Machine-learned estimates follow: all values approximate what the named method would give, and none is a calculation or measurement. Some random noise has been added.

The table lists the ML-estimated HSE06 hybrid DFT binding energy of the complex for neutral pair from neutral constituents (> 0 is attractive) for a pair made of substitutional aluminum on the silicon site and substitutional indium on the silicon site in zinc-blende Si0.5Ge0.5 (compositionally ordered alloy) as 0.29 eV.
For an interface between WGe2 (MoSi2 type) and Si(100) containing substitutional nitrogen on the Si site (remark: an idealized interface), the segregation energy per dopant atom at the ML-estimated r2SCAN meta-GGA level of theory is -1.79 eV.
For a system consisting of the As_Si substitutional defect in the interfacial region of Ti2Pd/Si(110) (remark: an idealized interface), the ML-estimated r2SCAN meta-GGA interface segregation energy (referenced to the dopant inside the semiconductor, negative if the best interface site attracts it) is -1.36 eV.
If you need the work of separation for Y(0001)/ε-TaN-structured TaN(10-11) with manganese at 13.7 atoms per nm² between film and substrate (remark: this method has passed no lab check, and failed one on pairs that react), ML-estimated r²SCAN+rVV10 gives 4.10 J/m2.
In ML-estimated r2SCAN meta-GGA, the dopant segregation energy associated with interstitial carbon sitting between the Pt3Pb (relaxed from COD 1523554) film and the Si(100) surface (remark: an idealized interface) is -1.7 eV.
We report the ML-estimated r2SCAN meta-GGA segregation energy (dopant energy at the best interface site minus that inside the semiconductor) for the vanadium interstitial sitting between the Ca film and the Si(100) surface (remark: an idealized interface) as -1.61 eV.
